Properties predicted by machine learning for possibly hypothetical materials (not first-principles results)

Cu(001)–Mo-terminated tungsten carbide-type MoC(0001) interface
functional: ML-r2SCAN+rVV10
remark: this method failed a lab check
W_sep: 4.02 J/m²

Ce(001)–orthorhombic perovskite-type CaZrO3(001) interface
functional: ML-r2SCAN+rVV10
remark: this method failed a lab check
W_sep: 1.66 J/m²

Rh(001)–anti-rutile-type Ti2N(110) interface
functional: ML-r2SCAN+rVV10
remark: this method failed a lab check
W_sep: 4.88 J/m²

La(111) on V-ended VB2(0001) (aluminium diboride structure)
functional: ML-r2SCAN+rVV10
remark: this method failed a lab check
W_sep: 3.13 J/m²

W(110) on RuO2(101) (rutile structure)
functional: ML-r2SCAN+rVV10
remark: this method failed a lab check
W_sep: 4.40 J/m²

Pt(111)–SiO2(001) (α-cristobalite type) interface
functional: ML-r2SCAN+rVV10
remark: this method failed a lab check
W_sep: 1.76 J/m²

Pb(001)–anti-CdI2-type Nb2C(0001) interface
functional: ML-r2SCAN+rVV10
remark: this method failed a lab check
W_sep: 2.54 J/m²

Co(0001) on Ti-ended TiB2(0001) (aluminium diboride structure)
functional: ML-r2SCAN+rVV10
remark: this method failed a lab check
W_sep: 5.24 J/m²

V(110)–rock salt-type KCl(001) interface
functional: ML-r2SCAN+rVV10
remark: this method failed a lab check
W_sep: 0.46 J/m²

In(101) on TaB(111) (CrB structure)
functional: ML-r2SCAN+rVV10
remark: this method failed a lab check
W_sep: 2.24 J/m²

Ga(010) on RuO2(110) (rutile structure)
functional: ML-r2SCAN+rVV10
remark: this method failed a lab check
W_sep: 2.22 J/m²

NiAl(110)–bismite-type Bi2O3(−101) interface
functional: ML-r2SCAN+rVV10
remark: this method failed a lab check
W_sep: 1.03 J/m²

CuPd(110)–TaN(10−10) (tungsten carbide type) interface
functional: ML-r2SCAN+rVV10
remark: this method failed a lab check
W_sep: 2.29 J/m²

Ga(010)–δ-MoN-type MoN(0001) interface
functional: ML-r2SCAN+rVV10
remark: this method failed a lab check
W_sep: 2.39 J/m²

TiN(001)–TiAl-terminated antiperovskite-type Ti3AlC(111) interface
functional: ML-r2SCAN+rVV10
remark: this method failed a lab check
W_sep: 2.72 J/m²

Al(111)–zircon-type YVO4(110) interface
functional: ML-r2SCAN+rVV10
remark: this method failed a lab check
W_sep: 0.88 J/m²

Cu3Au(111)–orthorhombic perovskite-type LaScO3(001) interface
functional: ML-r2SCAN+rVV10
remark: this method failed a lab check
W_sep: 1.13 J/m²

Mo(110) on In2O3(01−12) (corundum structure)
functional: ML-r2SCAN+rVV10
remark: this method failed a lab check
W_sep: 2.88 J/m²

Sn(100)–C40-type TaSi2(11−21) interface
functional: ML-r2SCAN+rVV10
remark: this method failed a lab check
W_sep: 1.79 J/m²

Sb(0001)–rock salt-type NbC(001) interface
functional: ML-r2SCAN+rVV10
remark: this method failed a lab check
W_sep: 0.69 J/m²

Ir(001)–ilmenite-type ZnTiO3(10−14) interface
functional: ML-r2SCAN+rVV10
remark: this method failed a lab check
W_sep: 1.66 J/m²

Pt(001) on MoSi2(001) (molybdenum disilicide structure)
functional: ML-r2SCAN+rVV10
remark: this method failed a lab check
W_sep: 5.15 J/m²

Au(111)–rock salt-type NaCl(001) interface
functional: ML-r2SCAN+rVV10
remark: this method failed a lab check
W_sep: 0.41 J/m²

Rh(001)–B-terminated CuAl2-type W2B(001) interface
functional: ML-r2SCAN+rVV10
remark: this method failed a lab check
W_sep: 5.34 J/m²